ML estimates for known or invented materials (not first-principles results):

When the (100) surface of ZrRh3B (space group Pm-3m) is calculated with an ML model of the study of adsorption in HSE06+D4 (starting from r2SCAN's structures), the H adsorption energy (HSE06+D4) is -0.82 eV.

When BaWO₂ (space group P4/mmm) is calculated with ML-r2SCAN+U, the E_f is -2.17 eV atom⁻¹.